Output of a DFT surrogate

ML-r²SCAN with HSE06 band edges predicts that MgEr on Ga2AsSb(110) (remark: this method failed a lab check; 4f levels left out) has a hole barrier of 0.4 eV.
ML-r²SCAN with HSE06 band edges predicts that InGaAs<sub>2</sub>(001) with a Nb<sub>4</sub>N<sub>5</sub> overlayer (remark: this method failed a lab check) has a hole barrier of 0.5 eV.
ML-r²SCAN with HSE06 band edges predicts that β-Ga<sub>2</sub>O<sub>3</sub>(001) with a Lu<sub>5</sub>Si<sub>3</sub> overlayer (remark: this method failed a lab check) has a hole barrier of 4.4 eV.
ML-r²SCAN with HSE06 band edges gives ZnO(0001) with a ZrOs<sub>2</sub> overlayer (remark: this method failed a lab check) a hole barrier of 3.1 eV.
ML-r²SCAN with HSE06 band edges gives O-terminated diamond(001) with a HfRh overlayer (remark: this method failed a lab check) a hole barrier of 2.0 eV.
ML-r²SCAN with HSE06 band edges gives Si(001) with an AuCu overlayer, with segregated Bi (remark: this method failed a lab check) a hole barrier of 0.6 eV.
ML-r²SCAN with HSE06 band edges gives ZnS(001) with a TaPt<sub>2</sub> overlayer (remark: this method failed a lab check) a hole barrier of 2.1 eV.
ML-r²SCAN with HSE06 band edges gives Si(110) with a TiPt<sub>8</sub> overlayer, with segregated Au (remark: this method failed a lab check) a hole barrier of 0.4 eV.
ML-r²SCAN with HSE06 band edges predicts that Si(110) with a TiFe overlayer (remark: this method failed a lab check) has a hole barrier of 0.7 eV.
ML-r²SCAN with HSE06 band edges gives Ta5B6 on GaSb(110) (remark: this method failed a lab check) a hole barrier of 0.3 eV.
ML-r²SCAN with HSE06 band edges predicts that MoAl5 on 4H-SiC(0001) (remark: this method failed a lab check) has a hole barrier of 1.7 eV.
ML-r²SCAN with HSE06 band edges predicts that 4H-SiC(0001) with a Ru<sub>2</sub>B<sub>3</sub> overlayer (remark: this method failed a lab check) has a hole barrier of 1.8 eV.